Estimates for ideal, clean interfaces

ML-estimated r²SCAN+rVV10 gives Pm-3m MgAu(111) on Pm-3m PrHg(111) an ideal work of separation of 2.2 J/m^2.

ML-estimated r²SCAN+rVV10 predicts that a film of AgScSe2 (10-14) [P-3m1] on SnO (001) [P4/nmm] has an ideal work of separation of 0.7 J/m^2.

ML-estimated r²SCAN+rVV10 predicts that I-42d AgGaSe2(101) on Pm-3m PbTiO3(100) has an ideal work of separation of 0.4 J/m^2.

ML-estimated r²SCAN+rVV10 gives a film of CaZn2P2 (10-11) [P-3m1] on GaN (11-20) [P6_3mc] an ideal work of separation of 1.1 J/m^2.

ML-estimated r²SCAN+rVV10 gives a film of InF3 (0001) [R-3c] on In6S7 (001) [P2_1/m] an ideal work of separation of 0.4 J/m^2.

ML-estimated r²SCAN+rVV10 predicts that Fm-3m Th(111) on P-3m1 Zr5Te6(10-10) has an ideal work of separation of 1.7 J/m^2.

ML-estimated r²SCAN+rVV10 predicts that a film of Pr2O3 (0001) [P-3m1] on SiO2 (101) [P4_12_12] has an ideal work of separation of 2.3 J/m^2.

ML-estimated r²SCAN+rVV10 predicts that a film of SrSn (010) [Cmcm] on Ni2B (211) [I4/mcm] has an ideal work of separation of 1.8 J/m^2.

ML-estimated r²SCAN+rVV10 predicts that a film of Ag (100) [Fm-3m] on Sc2Si2O7 (010) [C2/m] (remark: this method failed a lab check: work of separation) has an ideal work of separation of 0.8 J/m^2.

ML-estimated r²SCAN+rVV10 predicts that I4/mcm Fe2B(101) on P-3m1 MgI2(0001) (remark: this method failed a lab check: work of separation) has an ideal work of separation of 0.1 J/m^2.

ML-estimated r²SCAN+rVV10 gives a film of Cr2AlC (0001) [P6_3/mmc] on AlPO4 (10-10) [P3_121] (remark: this method failed a lab check: work of separation) an ideal work of separation of 0.9 J/m^2.

ML-estimated r²SCAN+rVV10 gives Pm-3m FeNi3(110) on Pm-3m AuZn(100) an ideal work of separation of 3.7 J/m^2.

ML-estimated r²SCAN+rVV10 gives a film of Bi2In4S9 (001) [P2_1/m] on BaTiO3 (11-20) [R3m] an ideal work of separation of 1.1 J/m^2.

ML-estimated r²SCAN+rVV10 gives a film of W5Si3 (110) [I4/mcm] on Ba2PbO4 (112) [I4/mmm] (remark: this method failed a lab check: work of separation) an ideal work of separation of 3.2 J/m^2.

ML-estimated r²SCAN+rVV10 predicts that a film of Co2Al9 (101) [P2_1/c] on CsICl2 (11-20) [R-3m] (remark: this method failed a lab check: work of separation) has an ideal work of separation of 1.4 J/m^2.

ML-estimated r²SCAN+rVV10 gives a film of Co2MnSi (111) [Fm-3m] on PtTe (0001) [R-3m] an ideal work of separation of 2.5 J/m^2.

ML-estimated r²SCAN+rVV10 gives Pnma Pt3Ge2(001) on Pnma ZrPtGe(100) an ideal work of separation of 3.5 J/m^2.

ML-estimated r²SCAN+rVV10 gives a film of CdTe (110) [F-43m] on WSe2 (0001) [P6_3/mmc] an ideal work of separation of 0.2 J/m^2.

ML-estimated r²SCAN+rVV10 gives Sr (001) on a quartz-structured SiO2 (0001) substrate (remark: this method failed a lab check: a work of adhesion's change between two substrates) an ideal work of separation of 0.3 J/m^2.

ML-estimated r²SCAN+rVV10 gives a film of Sc5Ge3 (10-10) [P6_3/mcm] on Hf (10-11) [P6_3/mmc] an ideal work of separation of 3.2 J/m^2.

ML-estimated r²SCAN+rVV10 predicts that R3m NiS(10-11) on I4/mmm WSi2(001) has an ideal work of separation of 2.2 J/m^2.

ML-estimated r²SCAN+rVV10 gives a film of Al (100) [Fm-3m] on Ba3TiS5 (001) [I4/mcm] (remark: this method failed a lab check: work of separation) an ideal work of separation of 0.8 J/m^2.

ML-estimated r²SCAN+rVV10 predicts that a film of RuAl (110) [Pm-3m] on Ti5Si3 (10-10) [P6_3/mcm] has an ideal work of separation of 5 J/m^2.

ML-estimated r²SCAN+rVV10 gives I4/mcm W5Si3(100) on Fm-3m NaH(100) (remark: this method failed a lab check: work of separation) an ideal work of separation of 1.6 J/m^2.

ML-estimated r²SCAN+rVV10 predicts that a film of Ti2AlN (0001) [P6_3/mmc] on MgPd (111) [Pm-3m] has an ideal work of separation of 3.7 J/m^2.

ML-estimated r²SCAN+rVV10 predicts that a film of YOF (0001) [R-3m] on CaZnF4 (101) [I4_1/a] has an ideal work of separation of 0.7 J/m^2.

ML-estimated r²SCAN+rVV10 gives a film of PdHg (101) [P4/mmm] on CuSe2 (101) [Pnnm] an ideal work of separation of 1 J/m^2.

ML-estimated r²SCAN+rVV10 predicts that a film of YGe (111) [Cmcm] on NbIr3 (100) [Pm-3m] has an ideal work of separation of 4.2 J/m^2.

ML-estimated r²SCAN+rVV10 predicts that R-3m KSmS2(10-14) on I-42m Cu2CdGeTe4(110) has an ideal work of separation of 0.5 J/m^2.

ML-estimated r²SCAN+rVV10 gives Co (0001) on a V2O5 (001) substrate (remark: this method failed a lab check: a work of adhesion's change between two substrates) an ideal work of separation of 1.3 J/m^2.

ML-estimated r²SCAN+rVV10 gives a film of CuS2 (110) [Pa-3] on Zr5Ge3 (10-10) [P6_3/mcm] an ideal work of separation of 4.2 J/m^2.

ML-estimated r²SCAN+rVV10 predicts that a film of Ta3AlC2 (0001) [P6_3/mmc] on CaSnO3 (0001) [R-3] (remark: this method failed a lab check: work of separation) has an ideal work of separation of 2.2 J/m^2.